Machine-learning estimates, not calculations

When TiIr3(111) [Pm-3m] deposited on LaGaO3(110) [Pnma] is calculated with ML-estimated r2SCAN+rVV10 (remark: this method failed a lab check: work of separation), the work of interfacial separation is 1.9 J m-2.
We ran ML-estimated r2SCAN+rVV10 on Co2FeAl(111) [Fm-3m] deposited on LaPb3(111) [Pm-3m] and found that its work of interfacial separation is 2.44 J m-2.
We ran ML-estimated r2SCAN+rVV10 on K(111) [Im-3m] deposited on LaGa2(0001) [P6/mmm] and found that its work of interfacial separation is 1.33 J m-2.
We ran ML-estimated r2SCAN+rVV10 on P4/nmm PrOI(001) on Ibam SiSe2(010) and found that its work of interfacial separation is 0.22 J m-2.
We ran ML-estimated r2SCAN+rVV10 on TaIrTe4(001) [Pmn2_1] deposited on Sb2Te2Se(0001) [R-3m] (remark: this method failed a lab check: work of separation) and found that its work of interfacial separation is 0.27 J m-2.
We ran ML-estimated r2SCAN+rVV10 on P42/mnm RuO2(100) on Fm-3m NbN(100) and found that its work of interfacial separation is 3.15 J m-2.
We ran ML-estimated r2SCAN+rVV10 on NbIr3(110) [Pm-3m] deposited on TiO2(112) [I4_1/amd] (remark: this method failed a lab check: work of separation) and found that its work of interfacial separation is 1.53 J m-2.
We ran ML-estimated r2SCAN+rVV10 on MgPd(110) [Pm-3m] deposited on TmTl(110) [Pm-3m] and found that its work of interfacial separation is 2.16 J m-2.
When W(111) [Im-3m] deposited on HfMo2(100) [Fd-3m] is calculated with ML-estimated r2SCAN+rVV10, the work of interfacial separation is 5.9 J m-2.
When I4/mcm Pt3Ge(211) on Pm-3m HfRu(110) is calculated with ML-estimated r2SCAN+rVV10, the work of interfacial separation is 4.53 J m-2.
When TiIr3(111) [Pm-3m] deposited on ZrW2(111) [Fd-3m] is calculated with ML-estimated r2SCAN+rVV10, the work of interfacial separation is 6.01 J m-2.
We ran ML-estimated r2SCAN+rVV10 on MoC(10-10) [P-6m2] deposited on TlBiS2(0001) [R-3m] (remark: this method failed a lab check: work of separation) and found that its work of interfacial separation is 0.69 J m-2.